Surrogate-model predictions

Task: estimate the surrogate r2SCAN+rVV10 result for tetragonal Co2B (110)/hexagonal PtSb (10-10).
Answer: W_sep 3.1 J m⁻²

Q: What does surrogate r2SCAN+rVV10 give for trigonal Ta2C (01-11)/tetragonal Ga2AsP (001) [zincblende (100)] (remark: this method failed a lab check: work of separation)?
A: The W_sep is 2.2 J m⁻².

Q: What does surrogate r2SCAN+rVV10 give for Fm-3m GeTe(110) on R-3m RbNdS2(10-14)?
A: The W_sep is 0.4 J m⁻².

Q: What does surrogate r2SCAN+rVV10 give for tetragonal TaO2 (101)/CdSb-type ZnAs (001) (remark: this method failed a lab check: work of separation)?
A: The W_sep is 1.2 J m⁻².

Task: estimate the surrogate r2SCAN+rVV10 result for 1T-PtTe2 (0001)/WC-type ZrTe (10-11).
Answer: W_sep 1.5 J m⁻²

Task: estimate the surrogate r2SCAN+rVV10 result for cubic CoSi (111)/trigonal MgCl2 (0001) (remark: this method failed a lab check: work of separation).
Answer: W_sep 0.7 J m⁻²

Q: What does surrogate r2SCAN+rVV10 give for cubic LaB6 (111)/hexagonal Zr (10-11)?
A: The W_sep is 3.2 J m⁻².

Q: What does surrogate r2SCAN+rVV10 give for cubic Si (111)/tetragonal Cs2HgO2 (101)?
A: The W_sep is 0.4 J m⁻².